Formula; Space group; System; Theory; Remark; Result
Ti3Sc; I-4; (213) surface; ML-r²SCAN; -; surface energy 1.73 J/m²
amorphous Ge45Ga29Zn26 oxide; -; -; ML-r2SCAN with HSE06's shift; "a learned potential made the glass; this method failed a lab check"; estimated Tauc gap 3.46 eV
Cs3GdF6; P2_1/c; -; ML-r2SCAN and HSE06; -; electronic permittivity 2.10
RbTlO2; R-3m; -; ML-r2SCAN+U; -; electron effective mass 0.29 electron masses